Properties predicted by machine learning.

[ML-DFT-r2SCAN] La2Ga12Fe2Cu3Si2Pt2 (space group No. 107): width of hyperbolic range = 0.000 eV
[ML-DFT-r2SCAN] ZnCs2Si4 (space group No. 70), at a temperature of 300 K: lattice thermal conductivity = 0.59 W/(m K)